Machine-learning estimates, not calculations

Crystal	Functional	Remark	W_sep [J/m^2]
FeNi3 (100) [Pm-3m] on a TiCoSb (110) [F-43m] substrate	estimated r²SCAN+rVV10	this method failed a lab check: work of separation	3.65
FeCo (110) [Pm-3m] on a Hf5Al3N (0001) [P6_3/mcm] substrate	estimated r²SCAN+rVV10	-	4.08
Pm-3m Cu3Au(111) on Pm-3m NdCd(110)	estimated r²SCAN+rVV10	-	2.44
Ta2Ni (110) [I4/mcm] on a Ba2Bi2O5 (10-1) [P2_1/c] substrate	estimated r²SCAN+rVV10	this method failed a lab check: work of separation	3.38
P63/mcm Ti5Si3(10-10) on I41md TaAs(103)	estimated r²SCAN+rVV10	-	3.34
molybdenum disilicide-structured WSi2 (001)–Cd (0001) interface	estimated r²SCAN+rVV10	this method has passed no lab check, and failed one on pairs that react	1.58
Fm-3m Ir(111) on I4/mcm CuAl2(101)	estimated r²SCAN+rVV10	-	4.61
Al-ended 211 MAX-structured Nb2AlC (0001)–Pt3Sn (111) interface	estimated r²SCAN+rVV10	this method has passed no lab check, and failed one on pairs that react	3.96
Zr-ended aluminium diboride-structured ZrB2 (0001)–Ti (0001) interface	estimated r²SCAN+rVV10	this method has passed no lab check, and failed one on pairs that react	4.26
bismite-structured Bi2O3 (−101)–Nb (110) interface	estimated r²SCAN+rVV10	this method failed a lab check: a work of adhesion's change between two substrates	2.63
PdAs2 (100) [Pa-3] on a TiNiSn (100) [F-43m] substrate	estimated r²SCAN+rVV10	this method failed a lab check: work of separation	2.64
BaSe3 (100) [P-42_1m] on a ZnS (10-10) [P6_3mc] [4H polytype] substrate	estimated r²SCAN+rVV10	-	0.45
Cs2SnCl6 (100) [Fm-3m] on a LiCl (100) [Fm-3m] substrate	estimated r²SCAN+rVV10	-	0.19
Ca-ended orthorhombic perovskite-structured CaSnO3 (010)–W (110) interface	estimated r²SCAN+rVV10	this method failed a lab check: a work of adhesion's change between two substrates	1.61
AuSn (10-11) [P6_3/mmc] on a Lu (0001) [P6_3/mmc] substrate	estimated r²SCAN+rVV10	-	3.15
Fm-3m Co2FeSi(111) on C2/m Ni3Sn4(001)	estimated r²SCAN+rVV10	-	3.59
olivine-structured BeAl2O4 (100)–Pt (111) interface	estimated r²SCAN+rVV10	this method failed a lab check: a work of adhesion's change between two substrates	1.54
MoO2 (100) [P4_2/mnm] on a PtGe (001) [Pnma] substrate	estimated r²SCAN+rVV10	-	0.89
CoAl (110) [Pm-3m] on an Ag (110) [Fm-3m] substrate	estimated r²SCAN+rVV10	-	2.51
Au (111) [Fm-3m] on an AuSn (0001) [P6_3/mmc] substrate	estimated r²SCAN+rVV10	-	1.87
Ni3P (110) [I-4] on a PdS (001) [P4_2/m] substrate	estimated r²SCAN+rVV10	this method failed a lab check: work of separation	1.77
NbN (10-10) [P-6m2] on a Bi4Si3O12 (100) [I-43d] substrate	estimated r²SCAN+rVV10	this method failed a lab check: work of separation	0.91
CaCrO4 (101) [I4_1/amd] on a ZnTe (110) [F-43m] substrate	estimated r²SCAN+rVV10	-	0.29
Pm-3m ZrIr3(110) on R-3m PtCoO2(01-12)	estimated r²SCAN+rVV10	-	3.03
NbIr (100) [P4/mmm] on a Nb5B6 (010) [Cmmm] substrate	estimated r²SCAN+rVV10	-	5.11
Pm-3m PrCd(111) on Pnma Pt2Ge3(100)	estimated r²SCAN+rVV10	-	3.03
Cu6Sn5 (001) [C2/c] on a Co2Si (101) [Pnma] substrate	estimated r²SCAN+rVV10	-	3.04
Y4C5 (110) [Pbam] on a BaSi2O5 (100) [Pnma] substrate	estimated r²SCAN+rVV10	this method failed a lab check: work of separation	0.8
LiTl (110) [Pm-3m] on a PtS (101) [P4_2/mmc] substrate	estimated r²SCAN+rVV10	this method failed a lab check: work of separation	1.89
FeSi-structured CoSi (001)–Sc (0001) interface	estimated r²SCAN+rVV10	this method has passed no lab check, and failed one on pairs that react	3.93
ZnPdF6 (0001) [R-3] on a ZnSnF6 (01-12) [R-3] substrate	estimated r²SCAN+rVV10	-	0.21
Ti2O3 (11-20) [R-3c] on a MnTe (10-10) [P6_3/mmc] substrate	estimated r²SCAN+rVV10	this method failed a lab check: work of separation	0.71